Estimates, from a fitted model

# ML-estimated bulk modulus B [gigapascals]; ML-estimated Young's modulus [GPa]; ML-estimated mean atomic volume [Å³]; ML-estimated highest optical phonon frequency [THz]; ML-estimated Debye temperature [K]
Er1 Ni1 Te2: 57, 71, 24.2, 5.73, 207
Lu4Ta3BrO13: 140, 170, 13.12, 24.7, 357
V0.85Fe0.15O1.01: 180, 210, 9.92, 17.3, 562
YbTe0.9S0.1: 47, 69, 31.2, 4.73, 193
Cd4 Hf1 P12: 63, 90, 20.4, 13.7, 309
O25 P1 Ta9: 200, 170, 12.94, 33.6, 386
La1 Mo3 O21 Y7: 120, 150, 13.22, 25.7, 429
C16H14Ni3As12: 13, 18, 15.29, 87.6, 200
P12 Tb4 Y1: 80, 120, 19.93, 13.0, 363
NaH0.12F0.88: 42, 62, 12.68, 16.3, 460
Cu4Ge2PbO10: 90, 110, 11.84, 23.3, 362
As4HHoO12: 69, 90, 12.67, 42.1, 381
C1 I1 O3 Pr1: 49, 55, 18.38, 45.8, 256
Ge3 O1 Re1: 130, 170, 15.86, 13.1, 326
Ti0.3Ta0.7Be12: 140, 310, 8.82, 25.8, 890
O8 P2 Rb3 Y1: 52, 70, 16.02, 33.1, 355
Na2SbIn: 25, 33, 28.1, 5.47, 204
AlFO: 160, 260, 9.65, 23.6, 828
F14 Na5 Sb2 Sc1: 33, 40, 14.38, 17.0, 296
FeRu2: 260, 370, 13.12, 7.88, 493
CuNi2S3: 100, 90, 15.21, 11.0, 325
Gd1.6Eu0.4SrAl2O7: 170, 260, 11.44, 23.1, 551
La3ScAl7Ag3Hg3: 76, 100, 21.4, 9.04, 266
In1 Si1 Ti1 Zr1 (space group P63/mmc, #194): 110, 180, 18.52, 11.4, 391